About these data: all values are estimated by a machine-learned model of the named method and are neither calculated nor measured. Some random noise has been added.

ML-HSE06 predicts the pair binding strength (energy by which the neutral pair lies below its separate neutral constituents) for a defect pair in Si (Fd-3m) with an interstitial H atom next to Cu substituting for Si to be 1.7 eV.
ML-r2SCAN+rVV10 relaxed separation work for the TiN(001)/CoSi(001) (FeSi structure) junction incorporating 3.9 atoms/nm² of B (remark: this method has passed no lab check, and failed one on pairs that react): about 2.4 J/m².
ML-HSE06 puts the complex binding energy (sum of the two neutral formation energies minus that of the neutral pair) for one Re atom in place of a host Ca atom next to one Nb atom in place of a host Ca atom in fluorite CaF2 at -0.2 eV.
Question: For a single Ge atom replacing Si where Rh3Se8 (relaxed from COD 9008145) meets Si(001) (remark: an idealized interface), what is the minimum segregation energy (interface minus semiconductor interior, at the most favourable site) in ML-r2SCAN? Answer: -0.04 eV.
The ML-HSE06 number for the total vacancy-dopant binding energy of a vacancy whose nearest neighbours include two Mg and two Sb in silicon (remark: all defects neutral) is about 7.0 eV.
In the case of the Mn_i defect immediately neighbouring the P_Si substitutional defect in silicon, the neutral-pair binding energy (positive when the pair is more stable than its separate neutral parts) from ML-HSE06 is 0.53 eV.
Going by ML-r2SCAN, the segregation energy per atom (most stable interface position minus a position inside the semiconductor) for the Sc5Si3 (Mn5Si3 type)/Si(111) interface with one Fe atom in an interstitial position (remark: an idealized interface) should be -3.1 eV.
The ML-r2SCAN functional places the segregation energy for P on a host lattice site where Lu3Si5 meets Si(111) (remark: an idealized interface) at -0.57 eV.
